Machine-learning estimates, not calculations

Task: estimate the ML-estimated r2SCAN+rVV10 result for a MnSb (10-11) (P63/mmc)/Fe3Al2Si3 (001) (P-1) junction (remark: this method failed a lab check: work of separation).
Answer: interface separation energy 2.5 J m-2

Q: What does ML-estimated r2SCAN+rVV10 give for a ThN (100) (Fm-3m)/V6Si5 (010) (Ibam) junction?
A: The interface separation energy is 2.5 J m-2.

Task: estimate the ML-estimated r2SCAN+rVV10 result for a BN (0001) (P63/mmc)/Ba2TiSi2O8 (100) (P4bm) junction.
Answer: interface separation energy 0.3 J m-2

Task: estimate the ML-estimated r2SCAN+rVV10 result for a CuMnAs (001) (P4/nmm)/MgSiN2 (100) (Pna21) junction (remark: this method failed a lab check: work of separation).
Answer: interface separation energy 2 J m-2

Q: What does ML-estimated r2SCAN+rVV10 give for V (110) in contact with B-terminated NbB2 (0001) (aluminium diboride structure) (remark: this method has passed no lab check, and failed one on pairs that react)?
A: The work of interfacial separation per unit area is 6 J m-2.

Q: What does ML-estimated r2SCAN+rVV10 give for a Zr2N2S (0001) (P63/mmc)/SnO2 (101) (P42/mnm) junction?
A: The interface separation energy is 1.3 J m-2.

Task: estimate the ML-estimated r2SCAN+rVV10 result for a NbTe4 (110) (P4/mcc)/AgInSe2 (101) (I-42d) junction (remark: this method failed a lab check: work of separation).
Answer: interface separation energy 0.3 J m-2

Task: estimate the ML-estimated r2SCAN+rVV10 result for a MoO2 (100) (P42/mnm)/BaBr2 (001) (Pnma) junction (remark: this method failed a lab check: work of separation).
Answer: interface separation energy 0.4 J m-2

Q: What does ML-estimated r2SCAN+rVV10 give for a Fe3Al2Si4 (010) (Cmcm)/NiSi2 (111) (Fm-3m) junction?
A: The interface separation energy is 3 J m-2.

Task: estimate the ML-estimated r2SCAN+rVV10 result for P21/m HfSe3(001) on Pnma Sb2S3(100).
Answer: interface separation energy 0.2 J m-2

Q: What does ML-estimated r2SCAN+rVV10 give for a NbN (100) (Fm-3m)/Pt3Ge (112) (I4/mcm) junction?
A: The interface separation energy is 2.4 J m-2.

Q: What does ML-estimated r2SCAN+rVV10 give for a NbSb2 (20-1) (C2/m)/LiPb (10-11) (R-3m) junction?
A: The interface separation energy is 1.2 J m-2.

Q: What does ML-estimated r2SCAN+rVV10 give for a Pb (111) (Fm-3m)/SrGa2Te4 (110) (Cccm) junction (remark: this method failed a lab check: work of separation)?
A: The interface separation energy is 0.7 J m-2.

Task: estimate the ML-estimated r2SCAN+rVV10 result for I4/mmm Pa(110) on F-43m ZnS(110) (remark: this method failed a lab check: work of separation).
Answer: interface separation energy 2.1 J m-2

Task: estimate the ML-estimated r2SCAN+rVV10 result for Ir(001) on PbF2(111) (fluorite structure) (remark: this method failed a lab check: a work of adhesion's change between two substrates).
Answer: work of interfacial separation per unit area 1 J m-2

Task: estimate the ML-estimated r2SCAN+rVV10 result for P63/mmc Lu(0001) on Pm-3m CsAu(110) (remark: this method failed a lab check: work of separation).
Answer: interface separation energy 1.5 J m-2

Q: What does ML-estimated r2SCAN+rVV10 give for an Y5Ge3 (10-10) (P63/mcm)/TbTe (100) (Fm-3m) junction?
A: The interface separation energy is 1.4 J m-2.

Q: What does ML-estimated r2SCAN+rVV10 give for a LiZnP (110) (F-43m)/NaLuS2 (10-14) (R-3m) junction?
A: The interface separation energy is 0.8 J m-2.

Task: estimate the ML-estimated r2SCAN+rVV10 result for a Pt (110) (Fm-3m)/Gd2BiO2 (001) (I4/mmm) junction.
Answer: interface separation energy 4.1 J m-2

Q: What does ML-estimated r2SCAN+rVV10 give for a HfSe2 (0001) (P-3m1)/K2Te (111) (Fm-3m) junction?
A: The interface separation energy is 0.2 J m-2.

Q: What does ML-estimated r2SCAN+rVV10 give for a CdTe (110) (F-43m)/SnO2 (110) (P42/mnm) junction?
A: The interface separation energy is 0.9 J m-2.

Q: What does ML-estimated r2SCAN+rVV10 give for a VH2 (111) (Fm-3m)/Y2BiO2 (103) (I4/mmm) junction?
A: The interface separation energy is 1.2 J m-2.

Task: estimate the ML-estimated r2SCAN+rVV10 result for a Nb (110) (Im-3m)/CaBr2 (110) (Pnnm) junction (remark: this method failed a lab check: work of separation).
Answer: interface separation energy 0.6 J m-2

Q: What does ML-estimated r2SCAN+rVV10 give for a Hf3Al3C5 (0001) (P63/mmc)/PrPt2 (111) (Fd-3m) junction?
A: The interface separation energy is 3.4 J m-2.